Rough figures, taken from calculations and perturbed at random

Task: estimate the approximate HSE06 result for the nearest-neighbour configuration of an extra O atom between lattice sites and one Al atom in place of a host Ga atom in InGaZnO4 (space group P2/m) (an ordered alloy).
Answer: ε(0/-2) − E_V 2.78 eV